Machine-learning estimates, not calculations

## film of orthorhombic Zr3AlN(021) on cubic La(111)
estimated r2SCAN+rVV10 results
work of separation: 2.66 J/m²

## Ni(111)/Zr-terminated orthorhombic perovskite-type SrZrO3(101) stack
estimated r2SCAN+rVV10 results
remark: this method failed a lab check: a work of adhesion's change between two substrates
work of separation: 1.6 J/m²

## film of cubic Au(100) on orthorhombic ZrSi(010)
estimated r2SCAN+rVV10 results
work of separation: 2.86 J/m²

## R-3m PdCoO2(01-12) on I-42d ZnSnP2(101)
estimated r2SCAN+rVV10 results
remark: this method failed a lab check: work of separation
work of separation: 1.45 J/m²

## film of hexagonal Ti2AlN(0001) on rhombohedral LaCuO3(11-20)
estimated r2SCAN+rVV10 results
work of separation: 7.27 J/m²

## film of tetragonal Cu2CdSnTe4(001) on cubic PbTe(110)
estimated r2SCAN+rVV10 results
work of separation: 0.51 J/m²

## film of cubic Nb3Al2C(100) on cubic TiRe(100)
estimated r2SCAN+rVV10 results
work of separation: 6.49 J/m²

## film of cubic Rh2P(100) on orthorhombic Ba2In2O5(100)
estimated r2SCAN+rVV10 results
remark: this method failed a lab check: work of separation
work of separation: 2.36 J/m²

## Pm-3m LaZn(110) on P6/mmm YB2(10-10)
estimated r2SCAN+rVV10 results
work of separation: 3.83 J/m²

## film of hexagonal Cd(0001) on cubic GaAs(110)
estimated r2SCAN+rVV10 results
remark: this method failed a lab check: work of separation
work of separation: 0.65 J/m²

## film of hexagonal Sr(10-10) on cubic RhSi(110)
estimated r2SCAN+rVV10 results
work of separation: 2.22 J/m²

## Fd-3m NdMg2(110) on C2/m CoGe(100)
estimated r2SCAN+rVV10 results
work of separation: 2.91 J/m²

## K(110)/lithium niobate-type LiNbO3(11−20) stack
estimated r2SCAN+rVV10 results
remark: this method failed a lab check: a work of adhesion's change between two substrates
work of separation: 0.91 J/m²

## Fm-3m LaSe(100) on Fd-3m Si(100)
estimated r2SCAN+rVV10 results
remark: this method failed a lab check: work of separation
work of separation: 1.7 J/m²

## Ni(001)/Co-terminated FeSi-type CoSi(111) stack
estimated r2SCAN+rVV10 results
remark: this method has passed no lab check, and failed one on pairs that react
work of separation: 4.03 J/m²

## film of cubic SmRh(110) on cubic Nb(110)
estimated r2SCAN+rVV10 results
work of separation: 3.43 J/m²

## film of orthorhombic Ru5Si3(100) on cubic YPt3(100)
estimated r2SCAN+rVV10 results
work of separation: 4.34 J/m²

## film of InSe(0001) (P-6m2) on tetragonal Th2N2Te(101)
estimated r2SCAN+rVV10 results
work of separation: 0.49 J/m²

## film of hexagonal ZrB2(0001) on cubic BeTe(111)B
estimated r2SCAN+rVV10 results
remark: this method failed a lab check: work of separation
work of separation: 1.95 J/m²

## Fd-3m La2Hf2O7(110) on Fm-3m PrN(100)
estimated r2SCAN+rVV10 results
work of separation: 0.85 J/m²

## Au(001) on Al-ended Ti2AlN(0001) (211 MAX structure)
estimated r2SCAN+rVV10 results
remark: this method has passed no lab check, and failed one on pairs that react
work of separation: 3.13 J/m²

## film of rhombohedral PtCoO2(0001) on cubic MgPd(111)
estimated r2SCAN+rVV10 results
work of separation: 4.23 J/m²

## film of tetragonal Hf3Ge(110) on trigonal MgO2H2(0001)
estimated r2SCAN+rVV10 results
remark: this method failed a lab check: work of separation
work of separation: 1.03 J/m²

## film of rhombohedral KErS2(10-14) on monoclinic Te2O5(001)
estimated r2SCAN+rVV10 results
work of separation: 0.59 J/m²

## R-3m RbLaO2(10-14) on Fd-3m La2Sn2O7(100)
estimated r2SCAN+rVV10 results
work of separation: 1.44 J/m²

## film of cubic Ir(111) on rhombohedral RbDyS2(10-11)
estimated r2SCAN+rVV10 results
remark: this method failed a lab check: work of separation
work of separation: 1.23 J/m²

## film of cubic ZrIr3(100) on cubic ZrRu(111)
estimated r2SCAN+rVV10 results
work of separation: 5.15 J/m²

## film of cubic TbZn(111) on cubic ScS(100)
estimated r2SCAN+rVV10 results
work of separation: 1.58 J/m²

## R-3m AgInO2(01-12) on P4/nmm BaZrN2(001)
estimated r2SCAN+rVV10 results
work of separation: 1.02 J/m²

## film of cubic Cu3Au(111) on cubic Po(100)
estimated r2SCAN+rVV10 results
work of separation: 1.25 J/m²

## TiN(001)/rock salt-type ZrC(001) stack
estimated r2SCAN+rVV10 results
remark: this method has passed no lab check, and failed one on pairs that react
work of separation: 1.44 J/m²

## film of cubic SmRh(100) on cubic KCl(100)
estimated r2SCAN+rVV10 results
remark: this method failed a lab check: work of separation
work of separation: 0.63 J/m²